Rough figures, taken from calculations and perturbed at random.

The predicted site energy inside Si0.5Ge0.5 with respect to that inside Si for phosphorus occupying Ge or Si lattice sites at the interface of Si0.5Ge0.5 on (110)-oriented silicon (1.19 × 10¹⁴ atoms per square centimeter) (remark: the alloy is an ordered stand-in), using approximate HSE06, is about 0.13 eV.
At the approximate r²SCAN level, the energy to move the impurity from the Si0.25Ge0.75 interior to the germanium interior for selenium replacing germanium or silicon at the interface between the Ge layer and the Si0.25Ge0.75(001) substrate (1.59 × 10¹⁴ atoms per square centimeter) (remark: the alloy is an ordered stand-in) is 0.1 eV.
The approximate r²SCAN data give the energy change on moving the impurity from the interior of GaAs to the interior of In0.5Ga0.5P for oxygen sitting on arsenic or phosphorus sites where the In0.5Ga0.5P layer meets the underlying GaAs(001) (1.56 × 10¹⁴ atoms per square centimeter) as -0.6 eV.
With the approximate r²SCAN functional, the energy change on moving the impurity from the interior of GaAs to the interior of Al0.5Ga0.5As for Se in place of As at the interface of Al0.5Ga0.5As on GaAs(001) (1.56×10¹⁴ per cm²) works out to about 0.0 eV.
